{"formula": "Cl2 I2 Ta1", "sg": "Immm", "case": "H interstitial (H(i))", "xc": "ML-hybrid DFT (HSE06)", "remark": "further charges may be stable", "ε(0/+) − Ev [eV]": 1.17}
{"formula": "weberite-type Ca2Sb2O7", "case": "native Sb interstitial (Sb(i))", "xc": "ML-DD-RSH-CAM", "remark": "further charges may be stable", "ε(0/+) − Ev [eV]": 5.46}
{"formula": "As6 Be5 Mg1 Sr3", "sg": "P31m", "case": "Ca-for-Be substitution (Ca(Be))", "xc": "ML-hybrid DFT (HSE06)", "remark": "further charges may be stable", "ε(0/+) − Ev [eV]": 0.01}
{"formula": "Al1 Ga1 In1 Sb3", "sg": "Imm2", "case": "Ge-for-In substitution (Ge(In))", "xc": "ML-r2SCAN+rVV10 with HSE06 band edges", "remark": "further charges may be stable", "ε(0/+) − Ev [eV]": 0.88}
{"formula": "O8 Sr6 Ti1", "sg": "Fm-3m", "case": "Nb-for-Ti substitution (Nb(Ti))", "xc": "ML-DD-RSH-CAM", "remark": "further charges may be stable", "ε(0/+) − Ev [eV]": 5.11}
{"formula": "Al2 Mg1 S4", "sg": "R-3m", "case": "Pd-for-Mg substitution (Pd(Mg))", "xc": "ML-DD-RSH-CAM", "remark": "further charges may be stable", "ε(0/+) − Ev [eV]": 1.21}
{"formula": "YAgW2O8", "sg": "P-1", "case": "Cl on O's site", "xc": "ML-hybrid DFT (HSE06)", "remark": "further charges may be stable", "ε(0/+) − Ev [eV]": 2.21}
{"formula": "Ca1 O6 V2", "sg": "C2/m", "case": "Tb-for-Ca substitution (Tb(Ca))", "xc": "ML-hybrid DFT (HSE06)", "remark": "further charges may be stable; 4f levels left out", "ε(0/+) − Ev [eV]": 3.44}